| Crystal | Symmetry | Functional | Remark | Result |
|---|---|---|---|---|
| AuCu₃/6H-SiC(0001) metal-semiconductor junction | - | ML-DFT (r2SCAN) | - | areal energy density of the interface 1.6 J/m2 |
| Al₁₇Co₁₅Si₃AsP₃₁ | P4₁ | ML-r2SCANh | - | E_form -0.6 eV per atom |
| Cu₄Al₄PSe₆Br | F-43m | ML-DFT (r2SCAN) | - | bulk modulus B 71 GPa |
| a-Si–N (58 at.% Si and 42 at.% N, 2.440 g/cc) | - | ML-r2SCAN+rVV10 | a learned potential made the glass | formation energy per atom -0.6 eV per atom |
| V2C on H-terminated diamond(001) | - | ML-r2SCAN with HSE06 band edges | this method failed a lab check | Schottky barrier height for electrons 4.8 eV |
| CuAsTe₂ | Pnma | ML-r2SCAN+rVV10 | - | hole eff. mass 0.6 m_0 |
| Tl₂YBiSe₄ | P2/m | ML-r2SCAN+rVV10 | - | hole eff. mass 0.30 m_0 |
| monolayer GaS in contact with Ru(11-20) | - | ML-r2SCAN+rVV10 | - | ideal work of separation (unrelaxed) 1.7 J/m2 |